Machine-learning estimates, not calculations

ML-HSE06 gives the tantalum–rhenium complex (Ta_Hf–Re_Hf) in ordered Hf₀.₅Zr₀.₅O₂ (space group Pc, no. 7) (an ordered alloy) (remark: shallow levels aren't counted) a charge-state transition level (-1/-2) referenced to the VBM of 4.8 eV.

ML-estimated HSE06 predicts that the sulfur–oxygen complex (S_O–O_Si) in low quartz (silica) (remark: shallow levels aren't counted) has a charge-state transition level (-1/-2) referenced to the VBM of 5.79 eV.

ML-predicted HSE06 predicts that the yttrium–phosphorus complex (Y_Hf–P_Hf) in polar orthorhombic hafnium oxide (space group Pca2₁, no. 29) (remark: shallow levels aren't counted) has a charge-state transition level (-2/-4) referenced to the VBM of 5.23 eV.

surrogate HSE06 predicts that the yttrium–arsenic complex (Y_C–As_Si) in 4H-silicon carbide has an Eb for Fermi energy at the valence band edge (positive = bound) of -0.45 eV.

ML-predicted HSE06 predicts that the gallium–tantalum complex (Gaᵢ–Ta_Ga) in β-gallium oxide (remark: shallow levels aren't counted) has a charge-state transition level (+3/+1) referenced to the VBM of 3.52 eV.

surrogate HSE06 predicts that the gallium–carbon complex (Gaᵢ–C_Ga) in gallium nitride (remark: shallow levels aren't counted) has a charge-state transition level (+2/+1) referenced to the VBM of 2.48 eV.

estimated HSE06 gives the vanadium interstitial adjacent to the chromium interstitial in silicon an Eb for neutral pair from neutral constituents (positive = bound) of 1.11 eV.

ML-predicted HSE06 gives the arsenic–vacancy pair moving on the oxygen sublattice in θ-alumina (space group C2/m, no. 12) (charge state +1) a migration barrier of 2.88 eV.